A fitted model's guesses for real and hypothetical materials (not simulated directly).

ML-r²SCAN run on Mn solute in Pd at 850 K finished: free energy of segregation to grain boundaries = -0.01 eV
ML-r²SCAN run on Y in Pd at 850 K finished: free energy of segregation to grain boundaries = -0.39 eV